Properties predicted by machine learning for materials that may not exist

When cubic ZnSe(110) deposited on monoclinic SrSiO₃(11-1) is calculated with ML-r2SCAN+rVV10, the interface dipole is 1.0 eV.

When cubic BaS(100) deposited on cubic CuI(110) is calculated with ML-r2SCAN+rVV10, the interface dipole is -1.5 eV.